Surrogate-model predictions

Formula & Space group & System & Functional & Result \\
\hline
TaN & P-6m2 & Si migration by the vacancy mechanism, WC-type, on N's site, paired with a vacancy of N & ML-estimated r2SCAN meta-GGA & migration barrier 5.24 eV \\
zinc-blende GaAs & F-43m & C on Ga's site next to interstitial Mn & ML-HSE06 hybrid DFT & binding energy (neutral pair from neutral constituents, energy released on pairing) 1.28 eV \\